A fitted model's guesses for materials that may not exist.

[ML-DFT (r2SCAN)] Mg9Ga8Ni4Pt6 [I-4m2]: crystal binding energy relative to isolated atoms = 3.9 eV atom⁻¹